Estimated by a model fitted to DFT

| Formula | Functional | Remark | Result |
|---|---|---|---|
| body-centered cubic molybdenum(111)/chalcopyrite magnesium germanium phosphide (100) | surrogate r2SCAN+rVV10 | this method failed a lab check: work of separation | work of interfacial separation 3.61 J/m2 |
| hexagonal cadmium(10$\bar{1}$1)/monoclinic Co$_{2}$Al$_{9}$(001) | surrogate r2SCAN+rVV10 | - | work of interfacial separation 1.91 J/m2 |
| P6/mmm BaAg5(10-10) on I41/amd HfSiO4(110) | surrogate r2SCAN+rVV10 | this method failed a lab check: work of separation | work of interfacial separation 0.78 J/m2 |
| hexagonal zirconium(10$\bar{1}$1)/cubic cadmium sulfide (110) | surrogate r2SCAN+rVV10 | this method failed a lab check: work of separation | work of interfacial separation 2.63 J/m2 |
| cubic cobalt monosilicide (110)/hexagonal potassium bismuthide (0001) | surrogate r2SCAN+rVV10 | this method failed a lab check: work of separation | work of interfacial separation 0.91 J/m2 |
| Fm-3m Co2FeAl(100) on Pnnm PtGe2(101) | surrogate r2SCAN+rVV10 | - | work of interfacial separation 3.49 J/m2 |
| copper(001) coating on lithium metasilicate (100) | surrogate r2SCAN+rVV10 | this method failed a lab check: a work of adhesion's change between two substrates | work of separation (WoS) 0.52 J/m2 |
| rhombohedral LiPb(11$\bar{2}$0)/tetragonal iron trigallide (101) | surrogate r2SCAN+rVV10 | this method failed a lab check: work of separation | work of interfacial separation 1.5 J/m2 |
| P-3m1 Sb2Te(0001) on I41md NbAs(103) | surrogate r2SCAN+rVV10 | - | work of interfacial separation 0.87 J/m2 |
| rhombohedral KHoS$_{2}$(10$\bar{1}$4)/cuprite cuprous oxide (110) | surrogate r2SCAN+rVV10 | - | work of interfacial separation 1.29 J/m2 |
| C2/m Lu2Si2O7(010) on Fm-3m CaF2(111) | surrogate r2SCAN+rVV10 | - | work of interfacial separation 1.06 J/m2 |
| Ti(0001) on Sc-ended ScB2(11−21) (aluminium diboride structure) | surrogate r2SCAN+rVV10 | this method has passed no lab check, and failed one on pairs that react | work of separation (WoS) 2.94 J/m2 |
| P-4m2 AlGaAs2(112) [zincblende (110)] on Fd-3m Si(100) | surrogate r2SCAN+rVV10 | - | work of interfacial separation 1.65 J/m2 |
| rhombohedral rhodium trifluoride (01$\bar{1}$2)/orthorhombic distrontium silicide (100) | surrogate r2SCAN+rVV10 | - | work of interfacial separation 3.96 J/m2 |
| rhodium(001) coating on yttrium orthovanadate (110) | surrogate r2SCAN+rVV10 | this method failed a lab check: a work of adhesion's change between two substrates | work of separation (WoS) 1.32 J/m2 |
| orthorhombic zirconium digermanide (010)/cubic scandium dodecaboride (100) | surrogate r2SCAN+rVV10 | - | work of interfacial separation 3.31 J/m2 |